Read every value below as a machine-learned estimate of what the stated method would give, not as a calculation or measurement. Some random noise has been added.

The ML-predicted hybrid DFT (HSE06) value of the complex binding energy (positive if bound) for neutral pair from neutral constituents for N on O's site next to interstitial Na in hexagonal La2O3 (P-3m1) is about 3.6 eV.
According to ML-predicted hybrid DFT (HSE06), the pairing energy (neutral defects, > 0 is attractive) for the carbon–antimony complex (CGa–SbAs) in zinc-blende GaAs (F4̄3m, No. 216) equals about 0.7 eV.
In the case of a Cl atom occupying a S lattice site neighboring a Bi atom occupying a S lattice site (Cl(S)–Bi(S)) in 2H-molybdenum(IV) sulfide, the binding energy (positive if they attract) (between neutral defects) from ML-predicted hybrid DFT (HSE06) is about 0.9 eV.
In this work, the binding energy E$_{b}$ (positive if bound) for neutral defects for an Al interstitial adjacent to an O vacancy in copper(I) oxide (Pn$\bar{3}$m) at the ML-predicted hybrid DFT (HSE06) level is 1.05 eV.
